ML-r2SCAN predicts that sodium tantalate in P-1 has a static k value of 11.3.
ML-r2SCAN predicts that Zr5Pt2Al3In3Sn2(101) surface in Imm2 has a surface energy σ of 1.50 J/m^2.